Neural-network predictions for real and hypothetical materials

Compound & Symmetry & System & Functional & Remark & Result \\
\hline
ordered Mg₀.₇₅Zn₀.₂₅Te & P4̄3m & B substitutional on Te & ML-r2SCAN+rVV10 with HSE06 band edges & further charges may be stable & transition level above valence band (0/-1) 0.89 eV \\
non-crystalline (SiO₂)₀.₈₅₁(Ta₂O₅)₀.₁₃₂(Al₂O₃)₀.₀₁₇ & - & - & ML-r2SCAN & a learned potential made the glass & predicted gap with tail states 4.08 eV \\
Hf₆Zr₆In₂N₃(011̄2) surface & R3̄ & - & ML-r2SCAN & - & work function 3.58 eV \\
Rb2LiNpCl6 & Fm-3m & - & ML-r2SCAN+rVV10 & - & mean electron effective mass 15.7 m_e \\
silicon diselenide & P2₁/c & Mg substitutional on Si & ML-DD-RSH-CAM & further charges may be stable & transition level above valence band (0/-1) 1.31 eV \\
CuSn₂(PO₄)₂ & P1̄ & - & ML-r2SCAN+U & without LO-TO splitting & highest zone-center phonon frequency 1156 cm-1 \\
BaNi₂Sn & Pmmn & - & ML-r2SCAN & - & phonon-limited resistivity at 300 K 22.6 μΩ cm \\
Y₂Mo₃Si₄ & P2₁/c & - & ML-r2SCAN & - & plasma frequency 1.62 eV \\
CsYTe₂ & R3̄m & - & ML-HSE06 with spin-orbit coupling where it matters, over all directions & - & mean electron effective mass 0.46 m_e \\
amorphous Na41La37As12B10 oxide & - & - & ML-r2SCAN+rVV10 & a learned potential made the glass & formation energy -2.80 eV/atom \\
amorphous Ti62La38 oxide & - & - & ML-r2SCAN & a learned potential made the glass & static dielectric constant 26.4 \\
InRhY & Pnma & - & ML-r2SCAN & - & shear modulus 29.2 GPa \\